| Crystal | Space group | Method | Result |
|---|---|---|---|
| rhombohedral NaGe<sub>6</sub>C<sub>6</sub>P<sub>12</sub>H<sub>30</sub>I | R-3 | ML-r2SCAN+rVV10 shifted to the HSE06 gap | Abbe no. 13 |
| rhombohedral LaRa<sub>2</sub>SbS<sub>6</sub> | R-3 | ML-r2SCAN | cohesive energy including spin-orbit coupling 4.4 eV atom⁻¹ |
| tetragonal MnScB | P4/nmm | ML-r2SCAN+rVV10 | longitudinal speed of sound 7.1 km/s |
| monoclinic BaAs<sub>2</sub>F<sub>12</sub> | C2 | ML-r2SCAN+rVV10 | equivalent Debye temperature for the first phonon frequency moment 638 K |